These calculated values have been blurred a little, so none is exact

{"formula": "bixbyite In2O3", "case": "N_O-F_i complex", "xc": "approximate HSE06", "remark": "N_O–F_i can rearrange into a lower defect", "transition level below conduction band (-1/-2) [eV]": 0.04}
{"formula": "wurtzite AlN", "case": "vacancy on the N site beside substitutional Hf on the Al sublattice", "xc": "approximate HSE06", "ε(-1/-2) measured down from the conduction band edge [eV]": -0.06}
{"formula": "4H-SiC", "case": "complex of C on the Si site and a F atom occupying a C site", "xc": "approximate HSE06", "+3/+2 thermodynamic level below the CBM [eV]": 2.8}
{"formula": "rutile GeO2", "case": "As_Ge-Ga_Ge pair", "xc": "approximate HSE06", "remark": "at or just beyond a band edge in HSE06", "depth of the 0/-2 level below the CBM [eV]": 0.28}
{"formula": "zinc-blende InP", "case": "P on the In sublattice directly beside a single Cd atom replacing In", "xc": "approximate HSE06", "E_C − ε(+1/0) [eV]": 0.12}